Values estimated by a neural network for known or invented materials

formula	symmetry	case	method	remark	result
amorphous 49.3La$_{2}$O$_{3}$–50.7SiO$_{2}$ (mol%)	-	-	ML-r2SCAN+rVV10	a learned potential made the glass	ΔE$_{form}$ -3.54 eV per atom
tetragonal Co$_{4}$Ge$_{5}$ (cobalt germanide)	I4/mmm, No. 139	(411) facet	ML-r²SCAN	-	surface energy per unit area 1.33 J m⁻²
monoclinic K$_{2}$Ba$_{2}$TeO$_{6}$	C2/c, No. 15	-	ML-r2SCAN0	without LO-TO splitting	highest Γ-point phonon frequency 678 1/cm
orthorhombic intermetallic TcFeCo$_{2}$	Cmcm, No. 63	-	ML-r²SCAN	-	intraband plasma frequency 2.98 eV
Zn3TeSe2	Cc	(010) surface	an ML model of the study of adsorption in HSE06+D4 (starting from r2SCAN's structures)	-	CO adsorption energy (HSE06+D4) -0.40 eV
TaNO5	P212121	(001) surface, from the bulk band edges	ML-HSE06	-	ionization energy 9.98 eV
monoclinic Tb$_{5}$C$_{2}$Br$_{9}$	P2$_{1}$/c, No. 14	-	ML-r2SCAN+rVV10	-	conduction-band effective mass 6.3 m_0
hexagonal intermetallic Nb$_{2}$MnAl$_{3}$	P6$_{3}$/mmc, No. 194	-	ML-r²SCAN	-	bulk resistivity at room temperature 60 micro-ohm cm
trigonal Fe$_{2}$Se(CSe$_{3}$)$_{2}$	P321, No. 150	-	ML-r2SCAN+U	-	effective mass of holes 2.75 m_0
MnCo3Ge4	R3	-	ML-r²SCAN	-	compression modulus 141 GPa
orthorhombic intermetallic CaIrIn$_{6}$	Pmma, No. 51	-	ML-r²SCAN	-	heat of formation -0.36 eV per atom
triclinic C$_{25}$H$_{27}$N$_{3}$O$_{4}$	P1, No. 1	-	ML-r2SCAN+rVV10	-	modulus of elasticity in shear 5.1 GPa